Estimated by a model fitted to DFT

Formula	Method	Remark	Ideal work of separation (W_sep) [J m-2]
hexagonal Ti₂GaC(101̄0)/cubic AlP(110) stack	estimated r²SCAN+rVV10	this method failed a lab check: work of separation	1.13
hexagonal LaCu₂(0001)/cubic AlP(110) stack	estimated r²SCAN+rVV10	this method failed a lab check: work of separation	1.77
orthorhombic BaI₂(001)/perovskite YCrO₃(110) stack	estimated r²SCAN+rVV10	-	0.82
Pm-3n Nb3Pt(110) on Pm-3m MgPd(110)	estimated r²SCAN+rVV10	-	3.16
bcc Nb(110)/orthorhombic Pd₇Se₄(010) stack	estimated r²SCAN+rVV10	-	3.77
orthorhombic LaYO₃(001)/SiC(110) [F4̄3m] stack	estimated r²SCAN+rVV10	-	2.47
tetragonal TaO₂(100)/rhombohedral Bi₄Se₃(0001) stack	estimated r²SCAN+rVV10	-	0.33
cubic InAs(110)/tetragonal Bi₂O₂Se(103) stack	estimated r²SCAN+rVV10	-	0.72